Learned estimates of DFT results (not calculations).

A neutral Al monovacancy (VAl) in monoclinic In$_7$AlO$_{12}$ (C2/c, no. 15) (Al-rich) was studied in ML-r2SCAN, where its defect formation energy equals 12.53 eV.